Sr2Mg4H16C9O10 in P-1 by ML-r2SCAN shifted to the HSE06 gap -> predicted onset above band gap 0.19 eV